LiBrO4 in P1 by ML-r2SCAN => clamped-ion permittivity ε_∞ computed with the r2SCAN functional 2.47
thorium nitride iodide in P4/nmm, N-site Si, optimal growth conditions for forming the defect by ML-r²SCAN+rVV10 with HSE06 band edges (remark: further charges may be stable) => defect formation enthalpy with the Fermi energy at midgap 3.40 eV
melt-quenched amorphous Te0.7P0.3O2.15 by ML-r2SCAN (remark: a learned potential made the glass) => zero-frequency dielectric constant 18.4
Zn2CaTeO6 in R3 by ML-r2SCAN (remark: without LO-TO splitting) => highest-frequency Γ mode without LO–TO splitting 710 cm^-1
Al3RuSc4 in Cm by ML-r2SCAN => G-modulus 45.3 GPa
In2Ca2O5 in Ima2, Ca vacancy hopping, ion charge: 2, path: the easiest by ML-r²SCAN on a learned potential's paths => migration barrier 1.48 eV
C2/m CuAl(001) on I41/amd ZrSiO4(110) by ML-r²SCAN+rVV10 with HSE06 band edges (remark: this method failed a lab check) => n-type barrier height 1.34 eV
melt-quenched amorphous Ba0.26Te0.11Se0.63 by ML-r²SCAN+rVV10 (remark: a learned potential made the glass) => E_form -0.83 eV atom⁻¹